# Learned estimates of DFT results (not calculations)

Compound & Theory & Remark & Work of separation [J/m²] \\
\hline
cubic Cu$_{3}$Au (111)/fcc Rh (110) interface & ML-r2SCAN+rVV10 & this method failed a lab check & 3.7 \\
cubic AlP (100)/rhombohedral Ag$_{3}$AsSe$_{3}$ (11$\bar{2}$0) interface & ML-r2SCAN+rVV10 & this method failed a lab check & 1.3 \\
cubic Ge (100)/tetragonal Ba$_{2}$OTe (001) interface & ML-r2SCAN+rVV10 & this method failed a lab check & 0.6 \\
Pm-3m FeCo(110) on Pm-3m RbAu(110) & ML-r2SCAN+rVV10 & this method failed a lab check & 1.5 \\
face-centered cubic Ag (100)/hexagonal La (0001) interface & ML-r2SCAN+rVV10 & this method failed a lab check & 2.2 \\
P-6m2 WN(0001) on F-43m ZnTe(100) & ML-r2SCAN+rVV10 & this method failed a lab check & 2.4 \\
tetragonal MgF$_{2}$ (110)/cubic SrTiO$_{3}$ (110) interface & ML-r2SCAN+rVV10 & this method failed a lab check & 1.2 \\
cubic LaNi$_{2}$ (111)/InSe (0001) (P$\bar{6}$m2) interface & ML-r2SCAN+rVV10 & this method failed a lab check & 1.6 \\
orthorhombic PtSi (100)/fcc Ac (110) interface & ML-r2SCAN+rVV10 & this method failed a lab check & 3.1 \\
B2 HoMg (111)/tetragonal Si$_{3}$Ge (112) [diamond structure (110)] interface & ML-r2SCAN+rVV10 & this method failed a lab check & 3.1 \\
CsCl-type TlCl (110)/cubic HfPdSn (100) interface & ML-r2SCAN+rVV10 & this method failed a lab check & 1.0 \\
hexagonal Zr$_{5}$Al$_{3}$C (0001)/monoclinic NbAs$_{2}$ (10$\bar{1}$) interface & ML-r2SCAN+rVV10 & this method failed a lab check & 2.8 \\
cubic MgS (100)/cubic Cu$_{3}$TaSe$_{4}$ (100) interface & ML-r2SCAN+rVV10 & this method failed a lab check & 0.7 \\
tetragonal FePd (001)/cubic LaSn$_{3}$ (111) interface & ML-r2SCAN+rVV10 & this method failed a lab check & 2.7 \\
tetragonal Ta$_{2}$Ni (110)/orthorhombic Cr$_{3}$C$_{2}$ (100) interface, fit 4 & ML-r2SCAN+rVV10 & this method failed a lab check & 5.7 \\
hexagonal CrSb (10$\bar{1}$1)/TiSi$_{2}$ (001) (Fddd) interface & ML-r2SCAN+rVV10 & this method failed a lab check & 2.7 \\
WC-type MoP (10$\bar{1}$1)/hexagonal TlInS$_{2}$ (0001) interface & ML-r2SCAN+rVV10 & this method failed a lab check & 0.8 \\
fcc Cu (100)/CsCl-type PrCd (110) interface & ML-r2SCAN+rVV10 & this method failed a lab check & 2.5 \\
antiperovskite Ti$_{3}$InN (110)/trigonal ZrS$_{2}$ (0001) interface & ML-r2SCAN+rVV10 & this method failed a lab check & 2.5 \\
hexagonal MgB$_{2}$ (10$\bar{1}$1)/trigonal CaCd$_{2}$Sb$_{2}$ (10$\bar{1}$1) interface & ML-r2SCAN+rVV10 & this method failed a lab check & 1.0 \\
cubic TiN (100)/fcc Au (110) interface, fit 4 & ML-r2SCAN+rVV10 & this method failed a lab check & 1.6 \\
rhombohedral InSe (0001)/cubic NaBr (100) interface & ML-r2SCAN+rVV10 & this method failed a lab check & 0.2 \\
P4/nmm CaHBr(001) on P-4m2 InGaP2(100) [zincblende (110)] & ML-r2SCAN+rVV10 & this method failed a lab check & 0.2 \\
Pmn21 Cu3AsS4(010) on Fm-3m TiN(100) & ML-r2SCAN+rVV10 & this method failed a lab check & 1.2 \\
R-3 NaBiO3(0001) on P21/c Ba3P14(010) & ML-r2SCAN+rVV10 & this method failed a lab check & 0.9 \\
fcc Pd (100)/cubic PbS (100) interface & ML-r2SCAN+rVV10 & this method failed a lab check & 2.0 \\
cubic RuSi (100)/monoclinic La$_{2}$Si$_{2}$O$_{7}$ (011) interface & ML-r2SCAN+rVV10 & this method failed a lab check & 1.1 \\
cubic Rb$_{2}$Se (110)/cubic ZnSe (110) interface & ML-r2SCAN+rVV10 & this method failed a lab check & 0.6 \\
Fd-3m ZnAl2O4(111) on Pna21 MgGeN2(100) & ML-r2SCAN+rVV10 & this method failed a lab check & 2.7 \\
P63/mmc SrCuAs(0001) on Pm-3m BaSnO3(110) & ML-r2SCAN+rVV10 & this method failed a lab check & 1.6 \\
P63mc CdS(11-20) on P42/mnm Bi2MgO6(110) & ML-r2SCAN+rVV10 & this method failed a lab check & 1.2 \\
cubic YbHg (110)/tetragonal CdAs$_{2}$ (100) interface & ML-r2SCAN+rVV10 & this method failed a lab check & 1.6 \\